| crystal | theory | remark | ΔE_form [eV atom⁻¹] |
|---|---|---|---|
| a-Ge11Te82S7 (at.%) | ML-r²SCAN+rVV10 | a learned potential made the glass | 0.08 |
| amorphous Te64Y36 oxynitride with 17% N | ML-r²SCAN+rVV10 | a learned potential made the glass | -1.90 |
| amorphous Fe42Co31B27 alloy (at.%) | ML-DFT (r2SCAN) | a learned potential made the glass | -0.02 |
| amorphous K83Mg17 oxide | ML-r²SCAN+rVV10 | a learned potential made the glass | -1.68 |
| amorphous Li5Se79Al16 | ML-r²SCAN+rVV10 | a learned potential made the glass | -0.27 |
| amorphous Si51Co25Y15Al9 oxynitride with 72% N | ML-r²SCAN+rVV10 | a learned potential made the glass | -1.57 |
| amorphous Sr56Si44 oxide | ML-r²SCAN+rVV10 | a learned potential made the glass | -3.23 |
| a-Ge30Te46S24 (at.%) | ML-r²SCAN+rVV10 | a learned potential made the glass | -0.06 |